Estimated by a model fitted to DFT

Within ML-r²SCAN+rVV10, Fm-3m ZrB12(110) on I4/mmm Ca2ZnN2(001) (remark: this method failed a lab check: work of separation) is found to have a work of interfacial separation of 2.32 J m-2. Fe₃Si(110) on a RbCl(110) substrate was studied in ML-r²SCAN+rVV10 (remark: this method failed a lab check: work of separation), where its work of interfacial separation equals 0.41 J m-2. Within ML-r²SCAN+rVV10, Mo₂GaC(0001) on a BaSb₂O₆(101̄1) substrate (remark: this method failed a lab check: work of separation) is found to have a work of interfacial separation of 2.94 J m-2. I4/mmm VNi3(001) on Fm-3m K2PtCl6(100) was studied in ML-r²SCAN+rVV10 (remark: this method failed a lab check: work of separation), where its work of interfacial separation equals 0.72 J m-2. Within ML-r²SCAN+rVV10, LiTl(111) on an InP(100) substrate (remark: this method failed a lab check: work of separation) is found to have a work of interfacial separation of 1.46 J m-2. Within ML-r²SCAN+rVV10, WO₂(111) covered by Cr(110) (remark: this method has passed no lab check, and failed one on pairs that react) is found to have a work of separation (WoS) of 2.92 J m-2. Within ML-r²SCAN+rVV10, Mo₂B(101) on a TiGa₃(001) substrate is found to have a work of interfacial separation of 4.19 J m-2. Within ML-r²SCAN+rVV10, hexagonal NbN(101̄0) on a ThNiSn(100) substrate (remark: this method failed a lab check: work of separation) is found to have a work of interfacial separation of 2.32 J m-2.